Machine-learning estimates, not calculations

LaAlO3(10-14) [R-3c]/NbRuSb(110) [F-43m] stack by ML-predicted r²SCAN+rVV10 => work of separation 1.44 J m-2